Estimated by a model fitted to DFT

hexagonal molybdenum phosphide (0001)/orthorhombic silicon diselenide (110) interface by ML-r²SCAN+rVV10 (remark: this method failed a lab check: work of separation) → work per unit area to separate the interface into two free surfaces 1.97 J/m²
face-centered cubic palladium(111)/cubic gallium antimonide (111)B interface by ML-r²SCAN+rVV10 (remark: this method failed a lab check: work of separation) → work per unit area to separate the interface into two free surfaces 2.98 J/m²
D019 trititanium aluminide (0001)/trigonal dititanium oxide (10$\bar{1}$0) interface by ML-r²SCAN+rVV10 → work per unit area to separate the interface into two free surfaces 4.67 J/m²
C49 zirconium disilicide (010)/rhombohedral calcium cyanamide (01$\bar{1}$2) interface by ML-r²SCAN+rVV10 (remark: this method failed a lab check: work of separation) → work per unit area to separate the interface into two free surfaces 1.45 J/m²
tetragonal CuAu(001)/orthorhombic TaNi$_3$(001) interface by ML-r²SCAN+rVV10 → work per unit area to separate the interface into two free surfaces 3.72 J/m²
Cmc21 Sr2Nb2O7(010) on Pnma SrHfO3(001) by ML-r²SCAN+rVV10 → work per unit area to separate the interface into two free surfaces 1.22 J/m²
Pnma Ni2Si(100) on C2/m CoGe(001) by ML-r²SCAN+rVV10 → work per unit area to separate the interface into two free surfaces 3.94 J/m²
P42/mnm Bi2MgO6(110) on Fm-3m CaO(100) by ML-r²SCAN+rVV10 → work per unit area to separate the interface into two free surfaces 1.58 J/m²
ε-GaSe(0001)/rhombohedral La$_2$GeI$_2$(0001) interface by ML-r²SCAN+rVV10 → work per unit area to separate the interface into two free surfaces 0.17 J/m²
bct indium(001)/rhombohedral Bi$_3$Se$_4$(0001) interface by ML-r²SCAN+rVV10 → work per unit area to separate the interface into two free surfaces 0.37 J/m²
C2/m TaTe2(20-1) on P21/m MoTe2(001) by ML-r²SCAN+rVV10 → work per unit area to separate the interface into two free surfaces 0.34 J/m²
tetragonal TaRu(101)/trigonal BaMg$_2$Sb$_2$(10$\bar{1}$1) interface by ML-r²SCAN+rVV10 (remark: this method failed a lab check: work of separation) → work per unit area to separate the interface into two free surfaces 1.62 J/m²
tetragonal dimolybdenum nitride (100)/NaCl-type thorium monophosphide (100) interface by ML-r²SCAN+rVV10 → work per unit area to separate the interface into two free surfaces 2.42 J/m²
Fd-3m YNi2(111) on Pnma YAlO3(110) by ML-r²SCAN+rVV10 (remark: this method failed a lab check: work of separation) → work per unit area to separate the interface into two free surfaces 2.59 J/m²
cubic cobalt disilicide (111)/cubic calcium(100) interface by ML-r²SCAN+rVV10 → work per unit area to separate the interface into two free surfaces 2.52 J/m²
Fe2P-type palladium silicide (11$\bar{2}$1)/β-Ta$_2$N(11$\bar{2}$$\bar{1}$) interface by ML-r²SCAN+rVV10 → work per unit area to separate the interface into two free surfaces 3.6 J/m²
I4/mcm CuAl2(101) on P-3m1 Ho2O2Se(01-11) by ML-r²SCAN+rVV10 (remark: this method failed a lab check: work of separation) → work per unit area to separate the interface into two free surfaces 1.23 J/m²
CrSi2-type tantalum digermanide (10$\bar{1}$0)/cubic calcium sulfide (100) interface by ML-r²SCAN+rVV10 (remark: this method failed a lab check: work of separation) → work per unit area to separate the interface into two free surfaces 1.27 J/m²
hexagonal neodymium(0001)/4H silicon carbide (0001)A interface by ML-r²SCAN+rVV10 (remark: this method failed a lab check: work of separation) → work per unit area to separate the interface into two free surfaces 4.17 J/m²
Imm2 Cu2SnTe3(101) on Pm-3n Nb3Te(111) by ML-r²SCAN+rVV10 → work per unit area to separate the interface into two free surfaces 2.79 J/m²
Pm-3m Ti3AlC(100) on Pm-3m LuPd(100) by ML-r²SCAN+rVV10 → work per unit area to separate the interface into two free surfaces 3.12 J/m²
orthorhombic MgTe$_2$O$_5$(001)/monoclinic strontium metasilicate (11$\bar{1}$) interface by ML-r²SCAN+rVV10 → work per unit area to separate the interface into two free surfaces 0.53 J/m²
titanium disilicide (111) (Fddd)/cubic HoTl(110) interface by ML-r²SCAN+rVV10 → work per unit area to separate the interface into two free surfaces 2.25 J/m²
P63/mmc Li3As(10-10) on P63mc BeO(10-10) by ML-r²SCAN+rVV10 → work per unit area to separate the interface into two free surfaces 0.71 J/m²
I4/mcm CuAl2(110) on I-42m Cu2CdGeSe4(001) by ML-r²SCAN+rVV10 (remark: this method failed a lab check: work of separation) → work per unit area to separate the interface into two free surfaces 0.98 J/m²
cubic calcium(100)/cubic BaNbO$_3$(100) interface by ML-r²SCAN+rVV10 → work per unit area to separate the interface into two free surfaces 2.34 J/m²
Pm-3m TmAu(110) on F-43m ZnTe(110) by ML-r²SCAN+rVV10 (remark: this method failed a lab check: work of separation) → work per unit area to separate the interface into two free surfaces 1.37 J/m²
cobalt aluminide (110)/spinel-structured magnesium gallate (001) interface by ML-r²SCAN+rVV10 (remark: this method failed a lab check: a work of adhesion's change between two substrates) → reversible work per unit area to separate the interface into two free surfaces 0.94 J/m²
tetragonal V$_3$B$_2$(100)/orthorhombic BaPd(010) interface by ML-r²SCAN+rVV10 → work per unit area to separate the interface into two free surfaces 1.99 J/m²
tetragonal Ti$_5$Te$_4$(110)/trigonal silica(10$\bar{1}$0) interface by ML-r²SCAN+rVV10 (remark: this method failed a lab check: work of separation) → work per unit area to separate the interface into two free surfaces 1.61 J/m²
orthorhombic zirconium monosilicide (001)/trigonal Ni$_2$In$_3$(0001) interface by ML-r²SCAN+rVV10 → work per unit area to separate the interface into two free surfaces 1.98 J/m²
cubic HfRu(110)/cubic TiW(111) [bcc (111)] interface by ML-r²SCAN+rVV10 → work per unit area to separate the interface into two free surfaces 4.03 J/m²